Estimates from a network trained on simulations for real and hypothetical materials

## monoclinic LaV4Ni3SnH14 (P2_1/m)
ML-DFT-r2SCAN results
B/G: 1.77

## tetragonal Ti2MoAl (P4/mmm)
ML-DFT-r2SCAN results
B/G: 2.22